Surrogate-model predictions

Compound  Symmetry  Case  Functional  Migration barrier [eV]
Si3N4  P63/m  vanadium migration by the interstitial mechanism, β-phase, charge +1  estimated r²SCAN  0.61